Rough figures, taken from calculations and perturbed at random

polar orthorhombic HfO2, Si_Hf-V_Hf complex
functional: approximate HSE06
remark: the host may rearrange around Si_Hf–v_Hf(0); v_Hf(0) can rearrange into a lower defect; the host may rearrange around v_Hf(0); v_Hf can rearrange into a lower defect
binding energy (positive if they attract) (Fermi level at the host's own trapped hole's level): 0.35 eV

α-Al2O3, nearest-neighbor pair of Y replacing an Al atom and Ca in place of one Al atom
functional: approximate HSE06
binding energy (positive if they attract) (Ca_Al(+1) + Y_Al(0) → Ca_Al–Y_Al(+1)): 0.29 eV

anatase TiO2, N on O's site next to a vacancy of O
functional: approximate HSE06
remark: N_O–v_O(+7) may not be converged; the host may rearrange around N_O(+7); N_O(+7) may not be converged; a level of N_O–v_O may be missing
binding energy (positive if they attract) (Fermi level at the host's own trapped hole's level): -2.41 eV

4H-SiC [P63mc], vanadium (V, which isn't a vacancy) on Si's site next to a vacancy of C
functional: approximate HSE06 hybrid DFT
E_b for neutral pair from neutral constituents (positive means attraction): 1.88 eV

B4 ZnO, interstitial H atom in the first coordination shell of the V_O defect
functional: approximate HSE06
remark: the atom fills the vacancy
neutral complex dissociation energy: 0.44 eV

Hf0.5Zr0.5O2 in hafnia's polar orthorhombic form, with Hf and Zr in alternate (001) planes, nearest-neighbor pair of silicon substituting for hafnium and nitrogen substituting for oxygen
functional: approximate HSE06
binding energy with pair and constituents neutral: 0.55 eV

2H-MoS2 [P63/mmc], substitutional N on the S site in the first coordination shell of N occupying one S site
functional: approximate HSE06
remark: N_S–N_S(-2) has its parts in two layers
binding energy (Fermi level at mid-gap): -0.04 eV

litharge-type SnO, complex of substitutional In on the Sn sublattice and a Na_Sn substitution
functional: approximate HSE06
binding energy (attraction positive) for In_Sn(-1) + Na_Sn(-1) → In_Sn–Na_Sn(-2): -0.05 eV

2H-AlN, nearest-neighbor pair of Li on the Al site and substitutional B on the Al sublattice
functional: approximate HSE06
remark: the host may rearrange around B_Al–Li_Al(+1)
defect-pair binding energy for B_Al(+1) + Li_Al(0) → B_Al–Li_Al(+1): 0.46 eV

wurtzite GaN, S on N's site next to Si on Ga's site
functional: approximate HSE06
binding energy (positive if they attract) (S_N(+1) + Si_Ga(+1) → S_N–Si_Ga(+2)): -0.56 eV

cuprite Cu2O, vacancy left by a missing O atom immediately neighbouring a single Mg atom replacing Cu
functional: approximate HSE06
remark: Mg_Cu–v_O(0) has rearranged away from the named sites
binding energy (positive if they attract) (between neutral defects): -0.07 eV

germanium, 1NN complex of the Si-on-Ge substitution with the P_Ge substitutional defect
functional: approximate HSE06
binding energy (positive if they attract) (Fermi level at the valence band's top): 0.07 eV

rock-salt MgO, N_O substitutional defect paired with one Li atom in place of a host Mg atom at nearest-neighbour distance
functional: approximate HSE06
binding energy at E_F = the conduction band's bottom: -0.81 eV

InGaZnO4 [P2/m], Li_Zn substitution paired with Li at a Zn site, an ordered alloy
functional: approximate HSE06
remark: the host may rearrange around Li_Zn–Li_Zn(0)
E_B (neutral): 0.31 eV

CuAu-I ordered InGaAs2, S on As's site next to a vacancy of Ga, an ordered alloy
functional: approximate HSE06
remark: v_Ga can rearrange into a lower defect
binding energy (positive if they attract) (S_As(+1) + v_Ga(-3) → S_As–v_Ga(-2)): 1.31 eV

monoclinic ZrO2, La_Zr substitution paired with La on the Zr site
functional: approximate HSE06
binding energy (Fermi level at the conduction band's bottom): 0.09 eV

bixbyite In2O3 [Ia-3], C_O-Hf_In pair
functional: approximate HSE06
remark: the host may rearrange around C_O–Hf_In(+5); C_O–Hf_In(+5) may not be converged; the host may rearrange around C_O(+4)
binding energy (attraction positive) for C_O(+4) + Hf_In(+1) → C_O–Hf_In(+5): -1.85 eV

alpha-quartz SiO2, nearest-neighbour pair of the O vacancy and the Sn_Si substitutional defect
functional: approximate HSE06
remark: the host may rearrange around Sn_Si–v_O(-2)
stabilization energy of the pair in Sn_Si(-1) + v_O(-1) → Sn_Si–v_O(-2): 2.22 eV

bixbyite Sc2O3, substitutional fluorine on the oxygen sublattice next to a silicon atom occupying a scandium site
functional: approximate HSE06
binding energy when E_F lies at mid-gap: 0.46 eV

hafnon, HfSiO4, La_Hf-P_Si complex
functional: approximate HSE06
binding energy (attraction positive) for La_Hf(-1) + P_Si(+1) → La_Hf–P_Si(0): 0.07 eV

β-Si3N4, Ge_Si substitutional defect as a nearest neighbour of the H_i defect
functional: approximate HSE06
binding energy of the pair in charge state +1: -0.26 eV

beta-Ga2O3 [C2/m], N on the O site next to a H atom at an interstitial site
functional: approximate HSE06
energy gain upon N_O(-1) + H_i(+1) → N_O–H_i(0): 1.74 eV

cubic GaP, Cd on Ga's site next to S on P's site
functional: approximate HSE06
binding energy (positive if they attract) (between neutral defects): 2.69 eV

diamond cubic Si [Fd-3m], Ge_Si-Li_i complex
functional: approximate HSE06
complex binding energy, Ge_Si(0) + Li_i(+1) → Ge_Si–Li_i(+1): 0.48 eV

rutile GeO2 [P42/mnm], complex of a vacancy on the Ge sublattice and F at a site normally held by O at nearest-neighbour separation
functional: approximate HSE06
remark: F_O–v_Ge can rearrange into a lower defect; v_Ge can rearrange into a lower defect
binding energy of the pair in charge state -2: 2.12 eV

C [Fd-3m], S on C's site next to interstitial C
functional: approximate HSE06
remark: the host may rearrange around S_C–C_i(0)
binding energy in the neutral charge state: 5.81 eV